Estimated by a model fitted to DFT

estimated HSE06 hybrid DFT gives a defect pair of interstitial F and interstitial vanadium in monoclinic Ga2O3 a binding energy (positive if they attract) (F_i(-1) + vanadium_i(+1) → F_i–vanadium_i(0)) of 0.81 eV.